Learned estimates of DFT results for known or invented materials (not simulated directly)

Co$_{2}$FePd$_{3}$ (Cmmm); ML-r²SCAN; L* 83.7
CuGa$_{2}$La$_{2}$Zn (I-42m); ML-r²SCAN; L* 78.5
AgLa$_{6}$Rh$_{2}$ (Immm); ML-r²SCAN; L* 80.5
AuCuNbPt (P4mm); ML-r²SCAN; L* 80.6
AsBaIr (P-62m); ML-r²SCAN; L* 70.6
AgLaZr$_{2}$ (P4/nmm); ML-r2SCAN+rVV10; L* 82.7
Hf3PdPt2In2Al (R3); ML-r²SCAN; L* 77.8
LaZrNb3Ni2Pt6 (P-3m1); ML-r²SCAN; L* 79.2
GaLaZn (Pnma); ML-r²SCAN; L* 80.4
AgCa$_{2}$Pd$_{2}$ (C2/c); ML-r²SCAN; L* 76.4
Ni$_{2}$SnY (P6$_{3}$/mmc); ML-r²SCAN; L* 72.3
AgCo$_{3}$Sn$_{2}$ (P4/mmm); ML-r²SCAN; L* 75.1